Estimates from a network trained on simulations for possibly hypothetical materials (not first-principles results):

Crystal; Symmetry; Case; Theory; Remark; Result
amorphous Si82B18 oxynitride with 28% N; -; -; ML-r2SCAN+rVV10; a learned potential made the glass; energy of formation from the elements -2.3 eV/atom
amorphous Ti0.8Si0.2O2 on monolayer MoS2; -; -; ML-r2SCAN with hybrid band edges; "a learned potential made the glass; this method failed a lab check"; electron barrier from MoS2 into Ti0.8Si0.2O2 0.7 eV
LaScO3/KxNa1−xNbO3 (x = 0.5) heterojunction, pseudomorphic on Ba0.5Sr0.5ZrO3(001); -; -; an ML model of a dielectric-dependent hybrid with spin–orbit coupling; this method failed a lab check; electron barrier from LaScO3 into K0.5Na0.5NbO3 -3.0 eV
monoclinic MoLaO4Cl; C2/m, monoclinic; (001) face, from the bulk band edges; ML-HSE06; -; ionization potential (IP) 9.0 eV
orthorhombic NiP2; Pnnm, orthorhombic; Ni and P on each other's sites, charge: 0; ML-r²SCAN; -; E_f (close antisite pair) 3.2 eV
tetragonal B4AsP3; I-42m, tetragonal; phosphorus-on-arsenic antisite; ML-r2SCAN+rVV10 with HSE06 band edges; further charges may be stable; (1+/0) thermodynamic transition level above the valence band edge 0.0 eV
amorphous Zn57Te43 oxide; -; -; ML-r²SCAN; a learned potential made the glass; static relative permittivity 16
SrS2; I4/mcm; -; ML-r2SCAN+U+rVV10; -; predicted electronic band gap 1.6 eV
orthorhombic CoMo2C2; Immm, orthorhombic; (211) face; ML-r²SCAN; -; r2SCAN-calculated hydrogen adsorption energy ΔE_H -0.7 eV
Lu2ScCuO6; P21/c; -; ML-r2SCAN+U; without LO-TO splitting; highest phonon wavenumber at q = 0 (without LO–TO splitting) 647 cm⁻¹
glassy germanium-antimony-selenium (12 at.% Ge, 22 at.% Sb and 66 at.% Se); -; -; ML-r2SCAN+D3; a learned potential made the glass; form. energy -0.2 eV/atom
cubic Rh2Ge3; Pm-3n, cubic; (321) face; ML-r²SCAN; -; surface energy 0.8 J/m2
tetragonal TiSnO4; I41/a, tetragonal; tin-site vacancy; ML-r2SCAN with HSE06 band edges; further charges may be stable; acceptor ionization energy (0/1−) 1.6 eV
cubic CoAl (110) deposited on tetragonal AlInP2 (112) [zincblende (110)]; -; -; ML-r2SCAN+rVV10 with HSE06 band edges; this method failed a lab check; n-type Schottky barrier height 0.7 eV
glassy gallium-germanium-selenium-sulfur (21 at.% Ga, 49 at.% Ge, 5 at.% Se and 25 at.% S); -; -; ML-r2SCAN+D3; a learned potential made the glass; form. energy -0.2 eV/atom
two-layer SrThI6 slab; -; -; ML-r2SCAN+rVV10; this method failed a lab check; work of adhesion 0.27 J/m2
hexagonal Pt4CuZn3Mg4O16; P63, hexagonal; -; ML-r2SCANh; without LO-TO splitting; highest phonon wavenumber at q = 0 (without LO–TO splitting) 699 cm⁻¹
SrCa3Ni8; R3m; -; ML-GGA-PBEsol; -; room-temperature resistivity 26 uOhm cm
melt-quenched amorphous tin-lanthanum-antimony (51 at.% Sn, 25 at.% La and 24 at.% Sb); -; -; ML-r2SCAN+rVV10; a learned potential made the glass; energy of formation from the elements -0.5 eV/atom
glassy La21.4Zr11.1Si4.4O63.1; -; -; ML-r2SCAN+rVV10; a learned potential made the glass; energy of formation from the elements -3.7 eV/atom
tetragonal ZnMnTm2As2O2; P-4m2, tetragonal; at 300 K; ML-r²SCAN; -; phonon thermal conductivity of the isotopically pure crystal 6 W m⁻¹ K⁻¹
monoclinic TiZr3Pb4O12; Cm, monoclinic; -; ML-r2SCANh; without LO-TO splitting; highest phonon wavenumber at q = 0 (without LO–TO splitting) 782 cm⁻¹
trigonal SnTi2Si2; P-3m1, trigonal; -; ML-r2SCAN, quasi-harmonic to first order; -; mean linear thermal expansion coefficient at 300 K from r2SCAN 12 ×10⁻⁶ K⁻¹
rhombohedral Bi2SrSe4; R-3m, rhombohedral; -; ML-r²SCAN; -; formation enthalpy -1.0 eV/atom